Machine-learning estimates:

crystal	space group	functional	mean electron mass [m_e]
orthorhombic Br4FrRb3	Cmmm	ML-r²SCAN+rVV10	0.4
trigonal InLaO6W	P-31c	ML-DFT (r2SCAN)	1.0
orthorhombic Br14Li4RbScV3	Cmmm	ML-r²SCAN+U+rVV10	11
monoclinic As5Ba8Cl12F4Np3	C2	ML-r²SCAN+rVV10	5
monoclinic potassium trivanadate (KV3O8)	P21/m	ML-DFT (r2SCAN)	3
orthorhombic CsInMgS3	Cmcm	ML-DFT (r2SCAN)	0.3
rhombohedral Br32Cd17	R-3	ML-r²SCAN+rVV10	0.3
triclinic C10H8MnN6O4Se2	P-1	ML-r²SCAN+rVV10	4
trigonal Ag2BaGeS4	P3121	ML-r²SCAN+rVV10	0.27
triclinic Ge27H33N3O5	P1	ML-r²SCAN+rVV10	1.5
CaY2Th4Se12	P-31m	ML-r²SCAN+rVV10	1.4
hexagonal AgAs2CuSr2	P-6m2	ML-r²SCAN+rVV10	0.21
monoclinic H13O2PSe20	P21	ML-r²SCAN+rVV10	1.9
triclinic CoF6K	P-1	ML-r²SCAN+U+rVV10	15
orthorhombic zirconium pyrophosphate (ZrP2O7)	Pnnm	ML-DFT (r2SCAN)	1.2
Lu2Sc2Sn4S5Cl10	Pmm2	ML-r²SCAN+rVV10	0.9
triclinic Ca2CoIrO6	P-1	ML-r²SCAN+U	3
orthorhombic BeSb2Sr2	Cmc21	ML-r²SCAN+rVV10	0.4
trigonal molybdenum trisulfide (MoS3)	P-3	ML-r²SCAN+rVV10	0.9
SrMgF4	R-3m	ML-DFT (r2SCAN)	0.5
trigonal Br5Cs4HLi2	P-3m1	ML-r²SCAN+rVV10	0.7
orthorhombic Bi3Cd4Cs3O30Te6	Pccm	ML-DFT (r2SCAN)	0.5
monoclinic Bi4Mg2Ni4ThZr	P21/c	ML-DFT (r2SCAN)	0.8
orthorhombic Gd2MgO4	Pbam	ML-r²SCAN, without spin-orbit coupling, over all directions	0.8